Neural-network predictions for materials that may not exist

With ML-r²SCAN+rVV10, we obtain for Ga$_{0.82}$Ni$_{0.18}$ glass (ρ = 2.412 g/cm³) (remark: a learned potential made the glass) a modulus of elasticity of 95 GPa.

With ML-r²SCAN+rVV10, we obtain for amorphous Y68Ti32 oxide (remark: a learned potential made the glass) a modulus of elasticity of 117 GPa.